These calculated values have been blurred a little, so none is exact.

The (1−/2−) double acceptor level above the valence band obtained with approximate HSE06 hybrid DFT for the Ge_Al–S_N center in aluminum nitride is 5.1 eV.
Evaluating the (1−/2−) double acceptor level above the valence band for F on O's site next to N on O's site in cubic Sc2O3 (Ia-3) with approximate HSE06 hybrid DFT gives about 5.24 eV.
Our approximate PBE0 estimate of the (2+/1+) double donor level above the valence band for the Mg_Zn–W_In center in IGZO (P2/m, ordered alloy) is about 3.25 eV.
The approximate r2SCAN meta-GGA value of the (1−/3−) transition level above the valence band for interstitial H next to interstitial O in HfZrO4 (Pc, an ordered alloy) is 3.46 eV.
Density functional theory with approximate r2SCAN meta-GGA puts the (0/1−) acceptor level above the valence band for the Be_Ga–Be_Ga center in beta-gallium oxide (C2/m) at about 0.6 eV.
The approximate r2SCAN meta-GGA (1−/2−) double acceptor level above the valence band for the Fe_Ga–V_Ga center in gallium nitride is about 1.22 eV.
Approximate HSE06 hybrid DFT (2+/0) transition level above the valence band for a N_O center in A-lanthanum oxide (remark: the host may rearrange around N_O(+2)): about 2.10 eV.
[approximate PBE0] The (1+/1−) transition level above the valence band for N on O's site next to Sr on La's site in hexagonal La2O3 (P-3m1) (remark: the host may rearrange around N_O–Sr_La(+1)) is about 2.55 eV.
We report the approximate PBE0 (2+/0) transition level above the valence band for the Si_Al–Zr_Al center in alpha-alumina (R-3c) as 5.30 eV.
Estimated (1+/0) donor level above the valence band for the Ca_Hf–Cu_i center in monoclinic hafnium oxide (approximate HSE06 hybrid DFT): 1.55 eV.
The approximate PBE0 result for the (2+/1+) double donor level above the valence band of the Y_Hf–Y_Hf center in ordered Hf0.5Zr0.5O2 (Pc, ordered alloy) (remark: the host may rearrange around Y_Hf–Y_Hf(+2); the host may rearrange around Y_Hf–Y_Hf(+1)) is about 0.94 eV.
For the Al_Zr–H_i center in monoclinic zirconia (remark: the host may rearrange around Al_Zr–H_i(+2)), the (2+/1+) double donor level above the valence band expected from approximate PBE0 is 1.02 eV.
In the case of the N_O–Ta_Hf center in ordered Hf0.5Zr0.5O2 (Pc, ordered alloy) (remark: the host may rearrange around N_O–Ta_Hf(+6); N_O–Ta_Hf(+6) may not be converged), the (6+/4+) transition level above the valence band from approximate HSE06 hybrid DFT is 0.95 eV.
For the Al_Hf–Ti_Hf center in ordered Hf0.5Zr0.5O2 (Pc, ordered alloy) (remark: Al_Hf–Ti_Hf can rearrange into a lower defect), the (0/1−) acceptor level above the valence band at the approximate HSE06 hybrid DFT level of theory is about 1.03 eV.
